Approximate values: calculated results with some random noise added.

According to approximate HSE06 with spin–orbit coupling, the electron Schottky barrier shift Δφ_Bn for the As-doped a-Ti0.50Ge0.50/Ge contact (sample 1, dopant on Ge site 2 in plane 2, with 4 Ge neighbors) equals about -0.2 eV.
The conduction-band offset (Si minus Ge) obtained with approximate HSE06 with spin–orbit coupling for the germanium–silicon heterointerface, strained to Ge (110) is -0.65 eV.
Within the approximate r2SCAN approximation, the interface segregation energy E_seg with respect to bulk Ge for Se in place of Ge or Si at the interface of Ge on Si(111) (1.95×10¹⁴ per cm²) takes the value about -0.19 eV.
[approximate r2SCAN with hybrid band edges] The conduction band offset (Ga2Hf2O7 minus InGaAs2) for amorphous Ga2Hf2O7 on InGaAs2 (remark: a learned potential made the glass; this method failed its lab check) is about 2.18 eV.
Modelling P substituting for Si in plane 1 of the interface between Si0.5Ge0.5 and amorphous Ti0.62(Si,Ge)0.38 (site 4, 2 Ti and 3 Ge neighbors, sample 1) with approximate HSE06 with spin–orbit coupling, one finds that the electron Schottky barrier shift Δφ_Bn is -0.1 eV.
Evaluating the E_seg,min for Cr in Mo at 550 K with approximate r2SCAN gives about -0.7 eV.
At the approximate r2SCAN level, the migration barrier within the (0 0 1) plane for Ru hopping between interstitial positions in bulk 2H-molybdenum disulfide (charge state 0) (remark: At the highest saddle the closed shell isn't the lowest electronic state; If the spin changes on the way, to 2 unpaired electrons, the barrier in r2SCAN could be as low as 0.87 eV; If the spin changes on the way, to 2 unpaired electrons, the barrier in HSE06 could be as low as 0.78 eV) is 1.2 eV.
The entry for C migration by the vacancy mechanism in TiO2 (I41/amd, anatase, on O's site, paired with a vacancy of O, charge 0) records the approximate HSE06 highest solute-jump saddle-point energy E_sp as about 1.2 eV.
